Formula & Symmetry & Case & Functional & Remark & Result \\
\hline
amorphous Sb33Se67 & - & - & ML-r²SCAN+D3 & a learned potential made the glass & estimated bandgap without tail states 1.08 eV \\
TiOsAu & Pnma, No. 62 & (001) face & ML-r²SCAN & - & work function 4.62 eV \\
a-Ga0.74Si0.15Sb0.11 & - & - & an ML model of a learned potential & - & ρ 4.76 g/cm3 \\
PbZrO3(001) (Pbam)/BaO(100) (Fm-3m) & - & - & ML-r²SCAN+rVV10 & this method failed a lab check & W_sep 2.51 J/m^2 \\